Crystal & Space group & Functional & Remark & Result \\
\hline
(111) MoBBe₄ surface & F4̄3m & ML-RPBE & - & S adsorption energy (RPBE) -2.26 eV \\
Cr(110) on NiSi(011) (MnP structure) & - & ML-r2SCAN+rVV10 & this method failed a lab check & work of separation 3.73 J m⁻² \\